A fitted model's guesses (not first-principles results)

compound & symmetry & theory & result \\
\hline
KLi4AuO4 & C2/m & ML-r2SCAN & hole effective mass 2.7 m_0 \\
KSO2Br & R-3c & ML-r²SCAN+U & hole effective mass 1.7 m_0 \\
CuH10As4O16 & P-1 & ML-r²SCAN+U & hole effective mass 25 m_0 \\
CsCo(SO4)2 & P-1 & ML-r²SCAN+U & hole effective mass 8 m_0 \\
BiSbSe3 & Fmmm & ML-r²SCAN+rVV10 & hole effective mass 0.4 m_0 \\
Fr2PbF6 & P-3m1 & ML-r2SCAN & hole effective mass 16 m_0 \\
Sr4HfTiO8 & P4/mbm & ML-r2SCAN & hole effective mass 2.0 m_0 \\
ZnV5O12 & P1 & ML-r²SCAN+U & hole effective mass 7 m_0 \\
C4CaB10O16(OH)4 & Pnc2 & ML-r2SCAN & hole effective mass 10 m_0 \\
NdMgAgP2 & R3 & ML-r2SCAN & hole effective mass 0.5 m_0 \\
Rb3HPb3Se6 & I-4m2 & ML-r²SCAN+rVV10 & hole effective mass 0.8 m_0 \\
CsUO3Cl & Pm & ML-r²SCAN+rVV10 & hole effective mass 4 m_0 \\
MgZnNi3O8 & R-3m & ML-r²SCAN+U & hole effective mass 3.1 m_0 \\
NaCuGa2S4 & Pc & ML-r²SCAN, averaged at 300 K, over all directions & mean hole effective mass mh* 2.3 m_0 \\
Pr5As2O10I & C2/m & ML-r2SCAN & hole effective mass 4 m_0 \\
Rb2Li2PuSe4 & C2/m & ML-r²SCAN+rVV10 & hole effective mass 1.8 m_0 \\
NbMn2O5 & Pbam & ML-r²SCAN+U & hole effective mass 5 m_0 \\
In3Y13O24 & C2 & ML-r2SCAN & hole effective mass 7 m_0 \\
Al2Te5 & C2/c & ML-r2SCAN & hole effective mass 0.8 m_0 \\
HgBeSe2 & Pca21 & ML-r²SCAN+rVV10 & hole effective mass 0.7 m_0 \\
Rb3Pu3TlH6Br25 & P41 & ML-r²SCAN+rVV10 & hole effective mass 9 m_0 \\
Cs2K4In3Br15 & C2 & ML-r²SCAN+rVV10 & hole effective mass 7 m_0 \\
C15H10RbNO4 & C2/c & ML-r²SCAN+rVV10 & hole effective mass 11 m_0 \\
C3H7N9O & P21/c & ML-r²SCAN+rVV10 & hole effective mass 10 m_0 \\